1. OsTc7N4 (space group P-3m1, no. 164), (0001) surface: ML-DFT-r2SCAN surface energy 1.59 J/m2
2. Ni3Al2 (space group Cmce, no. 64): ML-DFT-r2SCAN energy of formation -0.52 eV/atom
3. Bi12SiO20 (100) [I23]/InGaSb2 (001) [P-4m2] [zincblende (100)]: ML-r²SCAN+rVV10 (remark: this method failed a lab check) work of separation 0.77 J/m²
4. P4/nmm Ta2Se(001) on Fd-3m ZnAl2S4(100): ML-r²SCAN+rVV10 (remark: this method failed a lab check) work of separation 0.33 J/m²
5. Pr2Mg2O5 (space group Pbam, no. 55): ML-DFT-r2SCAN hole mass 1.86 m_e
6. Cs8In2O7 (space group P21/c, no. 14): ML-r²SCAN+rVV10 mean electron mass 0.40 m_e
7. Mg4ZnSe5 (space group R3m, no. 160), Va_Se: ML-r²SCAN with HSE06 band edges (remark: further charges may be stable) transition level above valence band (0/-1) 3.13 eV
8. Lu3In on amorphous HfO2 with 4.5 O/nm² between them: ML-DFT-r2SCAN (remark: a learned potential made the glass) unrelaxed work of separation 4.13 J/m²
9. CaSnF4 (space group Immm, no. 71): ML-HSE06+D3 energy of formation -3.18 eV/atom
10. SbO2 (space group Cccm, no. 66): ML-DFT-r2SCAN mean electron mass 0.75 m_e
11. Ti3Mn4NbFe12Pd6 (space group Cm): ML-DFT-r2SCAN plasma frequency 2.71 eV
12. SiGe (100) with a EuSi2 overlayer: ML-r²SCAN with HSE06 band edges (remark: this method failed a lab check) electron barrier 0.68 eV
13. garnet-type Ca3Lu2Ge3O12, neutral Va_O, O-rich conditions: ML-DFT-r2SCAN defect formation energy 4.38 eV
14. Al (111) bonded to Mo-ended Mo3Si (001): ML-r²SCAN+rVV10 (remark: this method failed a lab check) work of separation 3.30 J/m²
15. a-SiO2/(Ta,In)O_x/a-HfO2 (Ta:In = 75:25 in the interlayer): ML-DFT-r2SCAN (remark: a learned potential made the glass; this method failed a lab check; the HfO2 is largely crystalline) threshold shift -0.159 V
16. amorphous In2O3-Ga2O3-ZnO-SnO2 (molar ratio 38.6:12.9:25.8:22.7): ML-r²SCAN+rVV10 (remark: a learned potential made the glass) density 6.44 g/cm³
17. Mn (space group P4132, no. 213), W in dilute solid solution: ML-DFT-r2SCAN heat of solution from its element 0.62 eV
18. ScRh4In3 (space group I4/mmm, no. 139): ML-DFT (LDA) shear modulus 75 GPa
19. Ag2KGeS4 (space group I-42m, no. 121): ML-DFT-r2SCAN plasma frequency 2.03 eV
20. amorphous Al0.56Si0.27Hf0.17O1.21N0.34: ML-r²SCAN with HSE06's shift (remark: a learned potential made the glass; this method failed a lab check) estimated Tauc gap 4.81 eV
21. InGaO3 (10-12) [P63/mmc]/AlInN2 (100) [Pmc21] [wurtzite (11-20)] interface: ML-r²SCAN+rVV10 with HSE06 band edges valence offset (film less substrate) -1.48 eV
22. YPtSi2 (space group Immm, no. 71), neutral Va_Y, Y-rich conditions: ML-DFT-r2SCAN defect formation energy 4.08 eV
23. HgIn4Sb4Te (space group R3m, no. 160), (11-20) surface: an ML model of the study of adsorption in HSE06+D4 (starting from r²SCAN+rVV10's structures) adsorption energy of H by HSE06+D4 0.49 eV
24. BeCr2Se4 (space group Fd-3m, no. 227), (3 1 1) surface, from the bulk band edges: ML-r²SCAN+rVV10 ionization energy 5.75 eV
25. Rb2Hf4O9 (space group P63/m, no. 176), (10-10) surface: ML-DFT-r2SCAN ionization energy 5.26 eV
26. amorphous ZrO2/MgNi interface: ML-DFT-r2SCAN (remark: a learned potential made the glass; this method failed a lab check) effective work function 3.58 eV
27. Y5Sn3C (space group P63/mcm), neutral Y vacancy, Y-rich: ML-DFT-r2SCAN defect formation energy 3.12 eV
28. La7ZrN8 (space group P4/mmm, no. 123): ML-DFT-r2SCAN shear modulus 73 GPa
29. amorphous HfSiO4/TiV interface: ML-DFT-r2SCAN (remark: a learned potential made the glass) unrelaxed work of separation 2.97 J/m²
30. KAsF6 (space group R-3), As on K's site, in the growth that favours it most: ML-r²SCAN with HSE06 band edges (remark: further charges may be stable) formation energy with Fermi level in mid gap 2.23 eV
31. ZnPdSO6 (space group P-31c, no. 163): ML-r²SCAN+rVV10 shear modulus 81 GPa
32. Ta7Ti3Nb6V12Mo4 (space group F-43m, no. 216), (2 1 1) surface: ML-DFT-r2SCAN surface energy 2.67 J/m2